- InWAl2 [Imm2, #44]: ML-DFT-r2SCAN Drude plasma frequency 3.52 eV
- Sc2Pt3IrAl4 [P-4m2]: ML-DFT-r2SCAN Drude plasma frequency 4.25 eV
- Y2In3Si2 [C2/m]: ML-DFT-r2SCAN Drude plasma frequency 4.34 eV
- Na6OBr3 [R-3c, #167]: ML-r2SCAN+rVV10 Drude plasma frequency 1.39 eV
- Y3PdAl2 [P4/mmm, #123]: ML-DFT-r2SCAN Drude plasma frequency 3.56 eV
- CaLaAu [P-62m, #189]: ML-DFT-r2SCAN Drude plasma frequency 2.48 eV
- Ca4AlN [Cmcm, #63]: ML-r2SCAN+rVV10 Drude plasma frequency 2.15 eV
- Al4GeS3 [I4/mmm]: ML-r2SCAN, from the Fermi surface average unscreened plasma frequency 4.93 eV
- Ca21Cd3Pb8N4O4 [Fm-3m, #225]: ML-DFT-r2SCAN Drude plasma frequency 1.91 eV
- ThNi3Pt6S [P42/mmc, #131]: ML-r2SCAN, from the Fermi surface average unscreened plasma frequency 2.93 eV
- Cu5Ge4Al [P4/mmm, #123]: ML-DFT-r2SCAN Drude plasma frequency 7.80 eV
- Ce3Cu4Mn4 [Immm, #71]: ML-DFT-r2SCAN r2SCAN plasma frequency 1.96 eV
- Ba4CaSn3Bi2N4 [I4mm, #107]: ML-r2SCAN+rVV10 Drude plasma frequency 2.86 eV
- YMn6As4 [P-6m2, #187]: ML-DFT-r2SCAN Drude plasma frequency 1.81 eV
- La4AuTeS2 [P2/m, #10]: ML-r2SCAN+rVV10 Drude plasma frequency 2.40 eV
- Y5Ga4GeMo4H3Pd2 [C2]: ML-DFT-r2SCAN Drude plasma frequency 1.78 eV
- La3Ga4Cu7Pd3C [Amm2, #38]: ML-DFT-r2SCAN Drude plasma frequency 3.33 eV
- Mn2AgSn [Fm-3m]: ML-DFT-r2SCAN Drude plasma frequency 4.90 eV
- Sr7PdS5 [Cmcm, #63]: ML-DFT-r2SCAN Drude plasma frequency 1.05 eV
- Sr2AsPtSn4 [Amm2, #38]: ML-DFT-r2SCAN Drude plasma frequency 3.92 eV
- Sc2ZrRu5Ni2 [P-3c1, #165]: ML-DFT-r2SCAN Drude plasma frequency 3.36 eV
- Zn3CuP8 [R-3, #148]: ML-DFT-r2SCAN Drude plasma frequency 2.80 eV
- YIn3CuPd [Cm, #8]: ML-DFT-r2SCAN Drude plasma frequency 4.29 eV
- Ca8ZnGa3Pd36 [P4/mbm]: ML-DFT-r2SCAN Drude plasma frequency 3.08 eV
- Mg6PdPt5 [P2/m, #10]: ML-DFT-r2SCAN Drude plasma frequency 6.41 eV
- MgTi2N3 [Immm]: ML-r2SCAN, from the Fermi surface average unscreened plasma frequency 4.48 eV
- Pd8CuAg5Hg2 [C2/m, #12]: ML-DFT-r2SCAN Drude plasma frequency 5.24 eV
- Ca2Cu5Zn5 [Pmmm]: ML-DFT-r2SCAN Drude plasma frequency 6.35 eV
- LaInAl6 [P4/mmm, #123]: ML-DFT-r2SCAN Drude plasma frequency 4.98 eV
- Sc4PdZn2Ga [R-3m]: ML-DFT-r2SCAN Drude plasma frequency 3.77 eV
- Pd3Pt4RhAu8 [P3m1, #156]: ML-DFT-r2SCAN Drude plasma frequency 5.18 eV
- TaNiAu2 [P4mm]: ML-DFT-r2SCAN Drude plasma frequency 5.32 eV